ML-r2SCAN with HSE06 band edges gives substitutional nitrogen on the sulfur site in tetragonal ordered Mg₀.₂₅Zn₀.₇₅S (space group #121) (remark: further charges may be stable) a (0/−) CTL above the VBM of 0.69 eV.
ML-DFT-r2SCAN predicts that Na2MgH4 (space group I41/acd) has a mh of 1.57 m_e.
ML-DFT-r2SCAN gives crystalline MoTiN2 on amorphous HfO2 with 2 O/nm² between them (remark: a learned potential made the glass) an ideal work of separation with unrelaxed surfaces of 3.54 J m⁻².
ML-r2SCAN with HSE06 band edges predicts that substitutional magnesium on the aluminum site in rhombohedral AlZnPSe (space group #160) (remark: further charges may be stable) has a (0/−) CTL above the VBM of 0.27 eV.
ML-DFT-r2SCAN gives an orthorhombic SnCdSbP(0 1 1) slab (space group #24) a workfunction of 4.52 eV.
ML-DFT-HSE06 gives rhombohedral V₇Mg₁₀Si₂H₄O₃₀ (space group #148) an optical dielectric constant of 3.42.
an ML model of a learned potential gives amorphous Sb18Ge10Si9Se63 a mass density (ρ) of 4.28 g/cm3.
ML-r2SCAN+rVV10 predicts that In(101)/anti-CdI2-structured Nb₂C(011̄1) (remark: this method failed a lab check) has an ideal work of separation (W_sep) of 2.33 J m⁻².
ML-DFT-r2SCAN gives an orthorhombic Ag₄As₅Se(1 0 0) slab (space group #59) a surface energy σ of 0.35 J m⁻².
ML-DFT-r2SCAN gives trigonal In₂AgCsTe₄ (space group #152) (remark: without LO-TO splitting) a top zone-centre optical mode of 174 cm^-1.
ML-DFT-r2SCAN gives rhombohedral AgK₆F₁₂ (space group #148) a mh of 28.9 m_e.
ML-r2SCAN+D3 predicts that amorphous As35Sb21Se44 (remark: a learned potential made the glass) has a formation energy of -0.04 eV per atom.